Source of all values: a machine-learned model estimating the named method's output, not calculations or measurements. Some random noise has been added.

We consider the Se-on-Si substitution located at the Si(001)/Ca boundary (remark: an idealized interface), for which the ML-estimated r2SCAN segregation energy (dopant energy at the best interface site minus that inside the semiconductor) is -5.00 eV.
For the pair binding energy for a complex of one N atom in an interstitial position and one Bi atom in place of a host Ge atom at nearest-neighbour separation in Ge (remark: all defects neutral), the ML-estimated HSE06 value is about 0.9 eV.
At the ML-estimated r2SCAN+rVV10 level, the relaxed separation work (lower of the values for leaving the impurity on the film or on the substrate) for RuAl(110) on Al2O3(100) (β-gallia structure) with 5.1e14 Si atoms per square centimetre trapped beneath the film (remark: this method failed a lab check: a work of adhesion's change between two substrates) is about 0.3 J/m².
Estimated binding energy of the added interstitial for a single C2V defect in Ge (Fd-3m) after capturing an extra Cr atom between lattice sites (remark: all defects neutral) (ML-estimated HSE06): about 4.1 eV.
Note on a layer of Pb(001) on a substrate of Sn-ended Zr2SnC(0001) (211 MAX structure) with 2.2e14 F atoms per square centimetre sandwiched between them (remark: not checked against measurements): relaxed adhesion energy (work per area to split the interface, minimized over which surface keeps the impurity) with ML-estimated r2SCAN is 0.8 J/m².
In the case of Al3Sc(111) in contact with PtCoO2(01-12) (delafossite structure) across an interface containing 1.1e15 atoms/cm² of O (remark: this method has passed no lab check, and failed one on pairs that react), the work of separation after relaxation from ML-estimated r2SCAN+rVV10 is 2.01 J/m2.
If you need the full dissociation energy (cost of separating the cluster into a vacancy and individual dopants, all neutral) for the vacancy-dopant cluster Ga3BiV in silicon, ML-estimated HSE06 gives 6.2 eV.
Evaluating the neutral complex binding energy for silicon with Bi at a site normally held by Si sitting right next to one Sb atom in place of a host Si atom with ML-estimated HSE06 gives 0.1 eV.
In this work, the binding energy (neutral pair relative to its separate neutral parts, positive if bound) for Mn at an interstitial site directly beside N at a site normally held by Si in SiGe, ordered as zinc blende (the real alloy is random) at the ML-estimated HSE06 level is 2.45 eV.
